Output of a DFT surrogate for possibly hypothetical materials (not first-principles results).

With ML-r²SCAN with HSE06's shift, we obtain for LuAlTiGeOx glass (Lu:Al:Ti:Ge = 54:20:16:10) (remark: a learned potential made the glass; this method failed a lab check) an estimated Tauc bandgap E_g of 4.53 eV.

Calculations on amorphous Al46Lu40Si14 oxide with ML-r²SCAN with HSE06's shift (remark: a learned potential made the glass; this method failed a lab check) yield an estimated Tauc bandgap E_g of 5.71 eV.

Calculations on TiNbHfOx glass (Ti:Nb:Hf = 51:42:7) with ML-r²SCAN with HSE06's shift (remark: a learned potential made the glass; this method failed a lab check) yield an estimated Tauc bandgap E_g of 4.08 eV.

Calculations on As–Sb–Se glass (31 at.% As, 30 at.% Sb and 39 at.% Se) with ML-r²SCAN with HSE06's shift (remark: a learned potential made the glass; this method failed a lab check) yield an estimated Tauc bandgap E_g of 0.96 eV.